Estimates, from a fitted model

Columns: ML-estimated highest phonon frequency [cm⁻¹]; ML-estimated Debye temperature [K]; ML-estimated formation enthalpy [eV/atom]
ClCrSe = 330 251 -1.04
Gd2MnSiO6 (P21/c) = 850 459 -3.35
Pb2Re2O7 = 670 327 -1.53
CaGe2(BiO4)2 = 850 326 -1.93
KAlCr2AgC3 = 1000 386 0.05
NaPm3O5 = 600 398 -3.41
Cs0.85Rb0.15Cl = 130 165 -2.29
LiCoP = 460 432 -0.69
Ti4CdCo3O12 = 730 550 -2.51
Ni2CdSe3 = 250 223 -0.41
CeNiSi (#109) = 340 268 -0.76
K0.95Cs0.05F = 200 313 -2.94
La2NiWS6 = 390 281 -1.54
Lu2Te3 = 160 184 -1.47
GdP3(AsO3)4 = 1100 311 -2.14
CeNb3O9 = 900 475 -3.12
Pr1.6Bi0.4Ru2O6.94 = 690 431 -2.20
CoInN2 = 710 408 -0.04
Ba4LiGaSn2S10 = 450 244 -1.57
Mn2PbO4 = 690 340 -1.79
La2Zr1.3Ce0.7O7 (Fd-3m) = 700 441 -3.84
YFe3ReB4O14 = 1300 503 -2.34
KSb8 (#70) = 180 147 -0.10
Rb2FeSe1.97Te0.03 = 260 161 -1.06
Na4ScZn2Sb2F17 = 580 298 -2.90
IrSn0.3Se1.7 = 260 262 -0.45
KSbSe2O7 = 860 277 -1.37
In13B3Ti2O28 = 1100 433 -2.18
Rb2CeAgCl6 = 250 171 -2.16
NaTm(SeO4)2 = 930 356 -1.75
CaBH8O7 = 3800 487 -1.65
CsLuHf3Se8 = 240 162 -1.61